About these data: all values are estimated by a machine-learned model of the named method and are neither calculated nor measured. Some random noise has been added.

For substitutional Te at the interface between WB and Si(110) (remark: an idealized interface), the segregation energy (minimum dopant energy over interface sites minus its energy within the semiconductor) at the estimated r2SCAN level of theory is about -2.7 eV.
Estimated HSE06 puts the pair binding energy (neutral charge states, negative if unbound) for a single Cu atom replacing Ge next to one Ni atom in place of a host Ge atom in SiGe at 0.02 eV.
The table lists the estimated HSE06 pair dissociation energy (energy needed to split the neutral pair into isolated neutral defects) for the Br_As substitutional defect immediately neighbouring Fe occupying one Ga site in In0.5Ga0.5As, with In and Ga in alternate (001) planes (the real alloy is mostly random) as about 0.2 eV.
In the estimated HSE06 description of an extra Cu atom between lattice sites as a nearest neighbour of an extra Ti atom between lattice sites in Si, the neutral-state binding energy is about 0.82 eV.
Estimated HSE06 | Te at a site normally held by As paired with an extra C atom between lattice sites at nearest-neighbour distance in In0.5Ga0.5As, with In and Ga in alternate (001) planes (the real alloy is mostly random) | pair binding strength (energy by which the neutral pair lies below its separate neutral constituents) | about 0.8 eV
The estimated HSE06 prediction for the pair binding strength (energy by which the neutral pair lies below its separate neutral constituents) of a defect pair in HfSiO4 with one Sb atom in place of a host O atom next to H occupying one O site is -0.2 eV.
The short answer is that the estimated r2SCAN dopant segregation energy (best interface site relative to the semiconductor interior, negative if the interface is preferred) for an interstitial Zr atom at the boundary between SiGe(001) and a film of amorphous SrO (remark: an idealized interface; a learned potential made the glass) is -3.6 eV.
Here the total binding energy for a vacant site bordered by two N and one Al in substitutional positions in silicon (remark: all defects neutral) is given by estimated HSE06 as 6.1 eV.
We consider AgMg(110) on Mg-ended MgB2(0001) (aluminium diboride structure) with F at a coverage of 0.92 ML between them (remark: this method has passed no lab check, and failed one on pairs that react), for which the estimated r2SCAN+rVV10 work of separation (relaxed separated slabs minus the joined interface, per unit area, with the impurity on its preferred side) is about 0.30 J/m².
In the case of Mo occupying one Al site and an interstitial Mn atom on neighbouring sites in AlAs (F-43m), the complex binding energy (sum of the two neutral formation energies minus that of the neutral pair) from estimated HSE06 is 1.4 eV.
The pairwise binding energy obtained with estimated HSE06 for a substitutional Fe atom with one As atom in place of a host Ge atom as its nearest neighbour in germanium (remark: all defects neutral) is 2.0 eV.
Estimated relaxed separation work (lower of the values for leaving the impurity on the film or on the substrate) for Pt(111)/rhenium trioxide-type ReO3(110) with 4.4 atoms of H per square nanometre between film and substrate (remark: not checked against measurements) (estimated r2SCAN): 0.2 J/m².
The estimated HSE06 data give the binding energy (neutral pair relative to its separate neutral parts, positive if bound) for the first-neighbour pair formed by one C atom in an interstitial position and a single Pd interstitial in HfO2 (P21/c) as about 2.71 eV.
Entry for the defect in silicon made by adding Pd at an interstitial site to a complex of one vacancy and three C on adjoining lattice sites: estimated HSE06 interstitial binding energy (relative to the existing neutral cluster and a distant neutral interstitial, positive if bound) = 3.1 eV.
